Machine-learning estimates, not calculations

Calculations on the Na–Zr complex (Na_B–Zr_B) in h-BN with estimated HSE06 hybrid DFT yield an association energy (Na_B[1-] + Zr_B[1+] → (Na_B-Zr_B)[0], energy released on pairing) of 2.16 eV.

Calculations on Mg on La's site next to interstitial Cr in hexagonal La2O3 (space group P-3m1) with surrogate HSE06 hybrid DFT yield an association energy (Mg_La[1-] + Cr_i[4+] → (Mg_La-Cr_i)[3+], energy released on pairing) of 1.81 eV.

With ML-HSE06 hybrid DFT, we obtain for the Mo–Na complex (Mo_Ga–Na_i) in beta-Ga2O3 an association energy (Mo_Ga[1+] + Na_i[1+] → (Mo_Ga-Na_i)[2+], energy released on pairing) of -0.33 eV.

With ML-predicted HSE06 hybrid DFT, we obtain for the Ge–Lu complex (Ge_O–Lu_Ge) in argutite (GeO2) an association energy (neutral defects, energy released on pairing) of 2.56 eV.

With ML-predicted HSE06 hybrid DFT, we obtain for Ge on Al's site next to Ta on Al's site in alpha-Al2O3 (space group R-3c) an association energy (E_F = E_v + E_g/2, energy released on pairing) of -0.82 eV.

With ML-HSE06 hybrid DFT, we obtain for the Re–vacancy complex (Re_Si–Va_O) in alpha-quartz SiO2 an association energy (Re_Si[1-] + Va_O[0] → (Re_Si-Va_O)[1-], energy released on pairing) of 1.72 eV.

With ML-HSE06 hybrid DFT, we obtain for the P–Li complex (P_Ge–Li_i) in diamond-cubic Ge (space group Fd-3m) an association energy (P_Ge[1+] + Li_i[1+] → (P_Ge-Li_i)[2+], energy released on pairing) of -0.38 eV.

With estimated HSE06 hybrid DFT, we obtain for the Be–P complex (Be_Si–P_Ge) in zinc-blende SiGe (ordered alloy structure) an association energy (Be_Si[2-] + P_Ge[1+] → (Be_Si-P_Ge)[1-], energy released on pairing) of 1 eV.

With surrogate HSE06 hybrid DFT, we obtain for a vacancy of Ga next to interstitial Cl in wurtzite GaN (space group P63mc) an association energy (neutral defects, energy released on pairing) of 4.53 eV.

Calculations on the Ge–Li complex (Ge_Zr–Li_Zr) in monoclinic ZrO2 with surrogate HSE06 hybrid DFT yield an association energy (neutral defects, energy released on pairing) of 0.75 eV.

Calculations on Al on In's site next to interstitial Zn in InGaZnO4 (space group P2/m) (an ordered alloy) with ML-predicted HSE06 hybrid DFT yield an association energy (Al_In[0] + Zn_i[2+] → (Al_In-Zn_i)[2+], energy released on pairing) of 0.61 eV.

With ML-estimated HSE06 hybrid DFT, we obtain for the La–Re complex (La_Zr–Re_Hf) in Hf1 O4 Zr1 (space group Pc) (ordered alloy structure) an association energy (neutral defects, energy released on pairing) of 3.35 eV.

With ML-predicted HSE06 hybrid DFT, we obtain for the Ga–Co complex (Ga_Al–Co_i) in wurtzite AlN an association energy (Ga_Al[0] + Co_i[1+] → (Ga_Al-Co_i)[1+], energy released on pairing) of 0.03 eV.

With estimated HSE06 hybrid DFT, we obtain for the Si–Be complex (Si_O–Be_i) in wurtzite ZnO an association energy (p-type limit, E_F = E_v, energy released on pairing) of -1.88 eV.

With surrogate HSE06 hybrid DFT, we obtain for the Be–Hf complex (Be_In–Hf_Ga) in CuAu-type InGaAs2 (ordered alloy structure) an association energy (E_F = E_v + E_g/2, energy released on pairing) of 0.36 eV.

Calculations on the Na–Be complex (Na_W–Be_i) in 2H-WSe2 with ML-HSE06 hybrid DFT yield an association energy (Na_W[2-] + Be_i[1+] → (Na_W-Be_i)[1-], energy released on pairing) of 2.66 eV.

With ML-HSE06 hybrid DFT, we obtain for the C–Co complex (C_O–Co_i) in alpha-SnO (space group P4/nmm) an association energy (neutral defects, energy released on pairing) of 0.59 eV.

With ML-predicted HSE06 hybrid DFT, we obtain for the Te–Na complex (Te_Si–Na_i) in c-Si an association energy (neutral defects, energy released on pairing) of 0.41 eV.

With estimated HSE06 hybrid DFT, we obtain for interstitial Cu next to interstitial Mn in C (space group Fd-3m) an association energy (E_F = E_v + E_g/2, energy released on pairing) of 1.42 eV.

Calculations on the C–vacancy complex (C_O–Va_Ce) in fluorite CeO2 with ML-estimated HSE06 hybrid DFT yield an association energy (C_O[4+] + Va_Ce[4-] → (C_O-Va_Ce)[0], energy released on pairing) of 4.76 eV.

Calculations on As on O's site next to a vacancy of Hf in monoclinic HfO2 (space group P21/c) with ML-HSE06 hybrid DFT yield an association energy (As_O[1-] + Va_Hf[4-] → (As_O-Va_Hf)[5-], energy released on pairing) of 0.35 eV.

Calculations on the Ga–S complex (Ga_Si–S_O) in zircon-type ZrSiO4 with estimated HSE06 hybrid DFT yield an association energy (neutral defects, energy released on pairing) of 1.54 eV.

With estimated HSE06 hybrid DFT, we obtain for the Be–Na complex (Be_Ga–Na_Ga) in cubic GaP an association energy (Be_Ga[1-] + Na_Ga[0] → (Be_Ga-Na_Ga)[1-], energy released on pairing) of 0.43 eV.

With ML-HSE06 hybrid DFT, we obtain for the As–C complex (As_Te–C_Te) in zinc-blende CdTe an association energy (As_Te[1-] + C_Te[2-] → (As_Te-C_Te)[3-], energy released on pairing) of -0.38 eV.

With surrogate HSE06 hybrid DFT, we obtain for the Sb–Sn complex (Sb_Si–Sn_Si) in β-Si3N4 an association energy (Sb_Si[1-] + Sn_Si[2-] → (Sb_Si-Sn_Si)[3-], energy released on pairing) of -0.36 eV.

Calculations on the Mo–Mo complex (Mo_In–Mo_In) in bixbyite In2O3 (space group Ia-3) with estimated HSE06 hybrid DFT yield an association energy (neutral defects, energy released on pairing) of -0.67 eV.

With ML-estimated HSE06 hybrid DFT, we obtain for an aluminum divacancy (Va_Al–Va_Al) in rhombohedral LaAlO3 (space group R-3c) an association energy (neutral defects, energy released on pairing) of 1.1 eV.

With estimated HSE06 hybrid DFT, we obtain for Mo on Si's site next to interstitial Be in Si2N2O (space group Cmc21) an association energy (Mo_Si[2+] + Be_i[2+] → (Mo_Si-Be_i)[4+], energy released on pairing) of -2.06 eV.

Calculations on the Ca–vacancy complex (Ca_Ti–Va_Sr) in tetragonal SrTiO3 (space group I4/mcm) with ML-estimated HSE06 hybrid DFT yield an association energy (E_F = E_v + E_g/2, energy released on pairing) of -0.19 eV.

With ML-predicted HSE06 hybrid DFT, we obtain for Li on Ca's site next to interstitial H in CaF2 (space group Fm-3m) an association energy (Li_Ca[1-] + H_i[1+] → (Li_Ca-H_i)[0], energy released on pairing) of 1.28 eV.

With surrogate HSE06 hybrid DFT, we obtain for the Re–Ta complex (Re_Al–Ta_Al) in B3 AlAs an association energy (Re_Al[1+] + Ta_Al[2+] → (Re_Al-Ta_Al)[3+], energy released on pairing) of -0.48 eV.

Calculations on the Mn–S complex (Mn_In–S_P) in cubic InP (space group F-43m) with ML-estimated HSE06 hybrid DFT yield an association energy (neutral defects, energy released on pairing) of 1.48 eV.